Estimates, from a fitted model

For each compound: ML-estimated formation enthalpy [eV/at.]; ML-estimated melting point [kelvins]; ML-estimated Youngs modulus [GPa]
rubidium tungsten sulfide RbWS3 | -0.94 1108 33.4
F3P | -2.43 184 9.2
sodium germanide NaGe15 | 0.00 779 73
Cr2GeO4 (Fddd) | -2.05 1728 177
aluminum chloride AlCl2 | -1.55 454 14.2
Zn3V2S8 | -0.85 1160 50
Cd(HS)2 | -0.39 694 24.2
Ni5Ir3 | 0.01 1777 316
Ho5Sb3 | -1.10 2298 99
Rb10Er3Ag3Se2Cl30 | -1.79 838 24.1
Se3Y2 | -2.14 1883 66
KPr2CrB2S8 | -1.40 1364 57
barium magnesium lead fluoride BaMg2PbF10 | -3.28 1041 76
rubidium sodium vanadium chloride Rb2NaVCl6 | -2.00 872 27.7
CoIO | -0.84 1086 48.7
K3Bi(BO3)2 | -2.16 1164 47.2
indium fluoride InF | -1.80 653 32.4
Zn3Rh intermetallic | -0.36 1296 141
K4Li3Sm3Mg2Cl20 | -2.39 819 29.6
Lu5Ni3 intermetallic | -0.41 1269 69
CaCl2O6 | -0.84 600 32.5
thallium tin chloride TlSnCl3 | -1.13 499 21.6
BrO | -0.07 270 14.8
zirconium mercury sulfide Zr6Hg4S13 | -1.39 1441 53
DyCl | -1.80 1394 53
Y5Rh2 | -0.59 1284 45.9
cesium lead chloride CsPb2Cl9 | -1.03 501 14.5
NaSr2BrO5 | -1.88 1335 76
Nd2InAg3Te6 | -0.83 1247 52
tin hafnium sulfide Sn0.093Hf0.837S2 (P-3m1) | -1.63 1627 63
strontium arsenide Sr3As14 | -0.47 927 40.9
K2BaCr2S8 | -1.10 973 28.9